Values estimated by a neural network for real and hypothetical materials

When CaYIr2 (I4/mmm) is calculated with ML-r²SCAN, the imaginary part of the relative permittivity at 633 nm is 12.
When Cu4PdGa (C2/m) is calculated with ML-r²SCAN, the imaginary part of the relative permittivity at 633 nm is 10.
We ran ML-r²SCAN on Fe4Ir4PdRh7 (Pmm2) and found that its imaginary part of the relative permittivity at 633 nm is 39.
We ran ML-r²SCAN on Mg6Ni2Ag (P-3m1) and found that its imaginary part of the relative permittivity at 633 nm is 23.
When Fe3AlC (Pm-3m) is calculated with ML-r²SCAN, the imaginary part of the relative permittivity at 633 nm is 16.
When CaAuAl5 (P4/mmm) is calculated with ML-r²SCAN, the imaginary part of the relative permittivity at 633 nm is 29.
When Ti2Al2Ni18RhN (P2) is calculated with ML-r²SCAN, the imaginary part of the relative permittivity at 633 nm is 29.
When Hf2Th2Zn6Pd (Amm2) is calculated with ML-r²SCAN, the imaginary part of the relative permittivity at 633 nm is 24.
When Sr2Au7In2 (C2/m) is calculated with ML-r²SCAN, the imaginary part of the relative permittivity at 633 nm is 12.
When La12Co4Te8Pt3Au3 (P-4m2) is calculated with ML-r²SCAN, the imaginary part of the relative permittivity at 633 nm is 10.
When Co3Ag2 (I4/mmm) is calculated with ML-r²SCAN, the imaginary part of the relative permittivity at 633 nm is 17.
When CaHf3Pd4 (P4/mmm) is calculated with ML-r²SCAN, the imaginary part of the relative permittivity at 633 nm is 9.
We ran ML-r²SCAN on Mg8Al12Cu3Ni (C2/m) and found that its imaginary part of the relative permittivity at 633 nm is 30.
When Ca3PdCu (Cmmm) is calculated with ML-r²SCAN, the imaginary part of the relative permittivity at 633 nm is 8.
We ran ML-r²SCAN on Na3Fe5SiRu6 (Cmmm) and found that its imaginary part of the relative permittivity at 633 nm is 25.
When Y2Pt4SeSi3 (P-4m2) is calculated with ML-r²SCAN, the imaginary part of the relative permittivity at 633 nm is 13.
When Yb2Al6Zn4FeAu8 (Amm2) is calculated with ML-r²SCAN, the imaginary part of the relative permittivity at 633 nm is 20.
We ran ML-r²SCAN on Zr4Ru3Zn (Pmmm) and found that its imaginary part of the relative permittivity at 633 nm is 26.
When Pt2CuAl (P4/mmm) is calculated with ML-r²SCAN, the imaginary part of the relative permittivity at 633 nm is 23.
When MoNi (Pmma) is calculated with ML-r²SCAN, the imaginary part of the relative permittivity at 633 nm is 33.
We ran ML-r²SCAN on Ba8Zn2Au3 (Cmmm) and found that its imaginary part of the relative permittivity at 633 nm is 7.
We ran ML-r²SCAN+U on Gd2Ni2Ir3Pt3 (R-3c) and found that its imaginary part of the relative permittivity at 633 nm is 28.
We ran ML-r²SCAN on Pd5Pt6Al (Immm) and found that its imaginary part of the relative permittivity at 633 nm is 21.
We ran ML-r²SCAN on Ti2IrPdAu2Nb2 (P-4m2) and found that its imaginary part of the relative permittivity at 633 nm is 22.